formula & symmetry & case & functional & remark & result \\
\hline
Ga$_{2}$TlKTe$_{3}$ & P2/m & - & ML-r2SCAN meta-GGA & - & electronic permittivity by r2SCAN 9 \\
VTa$_{7}$Cu$_{4}$Mg$_{4}$Li$_{4}$N$_{20}$ & P1 & - & ML-HSE06 hybrid DFT & - & estimated band gap 1.3 eV \\
Ti$_{2}$CaF$_{10}$ & C2 & - & ML-r2SCAN meta-GGA & - & hole mass 20 m_e \\
Cr$_{2}$GeO$_{5}$ & C2/c & - & ML-r2SCAN0 & - & formation energy -2.2 eV per atom \\
Pd(111)/rutile-structured GeO$_{2}$(110) & - & - & ML-r2SCAN+rVV10 & this method failed a lab check & work of separation 1.2 J/m² \\
orthorhombic BaSi$_{2}$O$_{5}$(100)/cubic PbS(111) heterojunction & - & - & ML-r2SCAN+rVV10 with HSE06 band edges & - & valence offset (film less substrate) -3.5 eV \\
a-Hf$_{0.9}$P$_{0.1}$O$_{2.05}$/GaN gate stack & - & - & ML-r2SCAN with hybrid band edges & a learned potential made the glass; this method failed a lab check & electron barrier 2.2 eV \\
Ru$_{3}$CoFe$_{6}$Al$_{11}$Mn$_{4}$ & R3 & - & ML-r2SCAN meta-GGA & - & bulk modulus 139 GPa \\
PdMnSc$_{2}$ & P4/mmm & - & ML-r2SCAN meta-GGA & - & shear modulus 37 GPa \\
Na3CuGeSb3Te8 & P-1 & interstitial H & an ML model of the study of a defect (r2SCAN, against HSE06's band edges) & further charges may be stable & defect's formation energy in mid-gap, under the growth that favours it 1.3 eV \\
MoAl/a-ZrO$_{2}$ stack & - & - & ML-r2SCAN meta-GGA & a learned potential made the glass; this method failed a lab check & effective work function 3.8 eV \\
tetragonal MoO$_{2}$(101) contact to trigonal AgScSe$_{2}$(10$\bar{1}$2), fit 3 & - & - & ML-r2SCAN+rVV10 with HSE06 band edges & this method failed a lab check & electron barrier 0.6 eV \\
P-6m2 ZrTe(11-20) on F-43m CuI(100) & - & - & ML-r2SCAN+rVV10 with HSE06 band edges & this method failed a lab check & electron barrier 1.5 eV \\
Ca2Sc3GaBi2Se6S5 & P-1 & - & ML-r2SCAN+rVV10 & - & hole mass 0.8 m_e \\
CuLaBaTeSeS & Pnma & - & ML-r2SCAN+rVV10 & - & estimated band gap 1.0 eV \\
a-WN (atomic ratio W:N = 90:10, density 2.255 g/cm³) & - & - & ML-r2SCAN meta-GGA & a learned potential made the glass & static dielectric constant 17 \\
Cr$_{2}$AgKO$_{7}$ & Pnma & missing potassium atom (V$_{\mathrm{K}}$) & ML-r2SCAN with HSE06 band edges & further charges may be stable & transition level above valence band (0/-1) 0.8 eV \\
Ag(100)–monolayer h-BN interface & - & - & ML-r2SCAN+rVV10 & - & unrelaxed work of separation 0.4 J/m² \\
MnTa$_{4}$Ge & P4/mcc & (210) face & ML-r2SCAN meta-GGA & - & work function 4.2 eV \\
amorphous Si83Zr8B5Ca4 oxide & - & - & ML-r2SCAN with HSE06's shift & a learned potential made the glass; this method failed a lab check & estimated Tauc gap 6.2 eV \\
amorphous SiO2/HfO2 with an oxide layer of 75% Li and 25% V & - & - & ML-r2SCAN meta-GGA & a learned potential made the glass; this method failed a lab check; the HfO2 is largely crystalline & threshold shift -0.83 V \\
a-AlZnMgO$_{x}$ (Al:Zn:Mg = 44:37:19) & - & - & ML-r2SCAN meta-GGA & a learned potential made the glass & static dielectric constant 10 \\
Cd$_{2}$HgSe$_{3}$ & Cc & gold incorporated on the mercury sublattice (Au$_{\mathrm{Hg}}$) & ML-HSE06 hybrid DFT & further charges may be stable & transition level above valence band (+1/0) 0.2 eV \\
FeAg$_{4}$TeCl$_{12}$ & P4/mmm & - & ML-HSE06 hybrid DFT & - & estimated band gap 0.0 eV \\